Estimates for ideal, clean interfaces

According to ML-predicted r2SCAN+rVV10, tetragonal GeO2(100)/rhombohedral LiTaO3(11-20) has a work of separation per unit area of 2.73 J/m^2.
According to ML-predicted r2SCAN+rVV10, CdI2-type PdTe2(0001)/rhombohedral KTbS2(0001) (remark: this method failed a lab check: work of separation) has a work of separation per unit area of 0.33 J/m^2.
According to ML-predicted r2SCAN+rVV10, CuAu-type NbIr(101)/rhombohedral Sb(0001) has a work of separation per unit area of 1.78 J/m^2.
At the ML-predicted r2SCAN+rVV10 level, hexagonal Ti2AlC(0001)/rhombohedral CuInO2(11-20) (remark: this method failed a lab check: work of separation) shows a work of separation per unit area of 4.13 J/m^2.
According to ML-predicted r2SCAN+rVV10, tetragonal Nb3B2(110)/cubic KCl(100) (remark: this method failed a lab check: work of separation) has a work of separation per unit area of 0.64 J/m^2.
At the ML-predicted r2SCAN+rVV10 level, tetragonal FePt(001)/cubic Lu2Ti2O7(100) (remark: this method failed a lab check: work of separation) shows a work of separation per unit area of 1.66 J/m^2.
At the ML-predicted r2SCAN+rVV10 level, a Sn(100)/ζ-Fe2N-structured V2C(111) stack (remark: this method has passed no lab check, and failed one on pairs that react) shows an interface separation energy of 2.48 J/m^2.
At the ML-predicted r2SCAN+rVV10 level, cubic PbTe(100)/orthorhombic Ca2Ge(100) shows a work of separation per unit area of 0.81 J/m^2.
According to ML-predicted r2SCAN+rVV10, Pm-3m ScPt(111) on Ibam Ba2ZnAs2(110) (remark: this method failed a lab check: work of separation) has a work of separation per unit area of 1.18 J/m^2.
At the ML-predicted r2SCAN+rVV10 level, monoclinic BaBiO3(111)/rhombohedral perovskite CsGeI3(11-20) shows a work of separation per unit area of 0.75 J/m^2.
At the ML-predicted r2SCAN+rVV10 level, MgCu2-type ZrW2(110)/orthorhombic Zr2Se(100) shows a work of separation per unit area of 2.81 J/m^2.
According to ML-predicted r2SCAN+rVV10, cubic ThN(111)/ilmenite-type CaSnO3(0001) (remark: this method failed a lab check: work of separation) has a work of separation per unit area of 3.68 J/m^2.
According to ML-predicted r2SCAN+rVV10, monoclinic TaAs2(10-1)/hexagonal NbSe2(0001) has a work of separation per unit area of 0.45 J/m^2.
At the ML-predicted r2SCAN+rVV10 level, orthorhombic CaZrO3(001)/tetragonal RuIn3(101) shows a work of separation per unit area of 1 J/m^2.
At the ML-predicted r2SCAN+rVV10 level, β-Ta2N(10-10)/α-Co2Si(100) shows a work of separation per unit area of 5.35 J/m^2.
At the ML-predicted r2SCAN+rVV10 level, rhombohedral PdCoO2(01-15)/orthorhombic Gd3GaO6(110) (remark: this method failed a lab check: work of separation) shows a work of separation per unit area of 2.02 J/m^2.